Predictions of a model fitted to DFT (not first-principles results):

ML-r²SCAN, quasi-harmonic to first order run on tetragonal Y5Si4 (P4_12_12) finished: mean linear thermal expansion at 300 K by r2SCAN = 10 10⁻⁶/K